Q: What does ML-r2SCAN+U give for CoSiF6 (P-1)?
A: The bulk modulus of elasticity is 34 GPa.

Q: What does ML-r2SCAN+rVV10 give for Sb2B3N3Te3 (P321, #150)?
A: The bulk modulus of elasticity is 26 GPa.

Q: What does ML-DFT-r2SCAN give for Y2ScAg3 (P4/mmm, #123)?
A: The bulk modulus of elasticity is 77 GPa.

Q: What does ML-r2SCAN+rVV10 give for C8H18I4Si2 (P-1, #2)?
A: The bulk modulus of elasticity is 9 GPa.

Q: What does ML-DFT-r2SCAN give for Hf2PdGe2 (C2/m, #12)?
A: The bulk modulus of elasticity is 153 GPa.

Q: What does ML-DFT-r2SCAN give for Sr2Mn2P2C (C2/m, #12)?
A: The bulk modulus of elasticity is 60 GPa.

Q: What does ML-r2SCAN+rVV10 give for BaSr2CaSe4 (P2/m, #10)?
A: The bulk modulus of elasticity is 46 GPa.

Task: estimate the ML-DFT-r2SCAN result for Sr5Ga6 (Cmmm, #65).
Answer: bulk modulus of elasticity 35 GPa

Task: estimate the ML-r2SCAN+rVV10 result for Sc6AsSe3S2 (C2/m).
Answer: bulk modulus of elasticity 92 GPa

Task: estimate the ML-DFT-r2SCAN result for Li12Zn3Si4 (I-43d).
Answer: bulk modulus of elasticity 43 GPa

Task: estimate the ML-DFT-r2SCAN result for Ba6Sc2Zn2In3Ni (Cmmm).
Answer: bulk modulus of elasticity 25 GPa

Task: estimate the ML-DFT-r2SCAN result for SrSc2PdO6 (P2_1/c, #14).
Answer: bulk modulus of elasticity 136 GPa

Task: estimate the ML-r2SCAN+rVV10 result for GeAs2O7 (R-3c, #167).
Answer: bulk modulus of elasticity 77 GPa

Q: What does ML-DFT-r2SCAN give for SrMg8ScMn6Al10 (Immm, #71)?
A: The bulk modulus of elasticity is 62 GPa.

Q: What does ML-r2SCAN+rVV10 give for NaBe4N3 (R-3m, #166)?
A: The bulk modulus of elasticity is 137 GPa.

Q: What does ML-DFT-r2SCAN give for CaCu3Si4O12 (Im-3, #204)?
A: The bulk modulus of elasticity is 256 GPa.